| Formula | Space group | Method | Hole mass [m_e] |
|---|---|---|---|
| orthorhombic Mg₂SiSe₄ | Amm2 | ML-r2SCAN+rVV10 | 1.0 |
| MgBeSn2As4 | I-42m | ML-r2SCAN+rVV10 | 0.4 |
| NaLa2Ga3HgTe4O5 | P1 | ML-r²SCAN | 0.8 |
| monoclinic CsNbV₂O₈ | P2₁/m | ML-r²SCAN | 9 |
| monoclinic HSbI₆ | C2/m | ML-r2SCAN+rVV10 | 0.9 |
| hexagonal LiBrO₄·3H₂O | P6₃mc | ML-r2SCAN+rVV10 | 10 |
| tetragonal La₄TeSe₄O | I4/mcm | ML-r2SCAN+rVV10 | 0.7 |
| triclinic C₂₀H₂₆N₄MgO₈ | P-1 | ML-r2SCAN+rVV10 | 12 |
| triclinic C₁₈H₁₂ClF₂O₂Rh | P-1 | ML-r2SCAN+rVV10 | 14 |
| Y4Cu4Sn3GeS12 | P2/c | ML-r2SCAN+rVV10 | 1.2 |
| orthorhombic Bi₂Te₃O₁₂ | Pca2₁ | ML-r²SCAN | 5 |
| monoclinic SrGa₂UCl₈ | P2/m | ML-r2SCAN+rVV10 | 5 |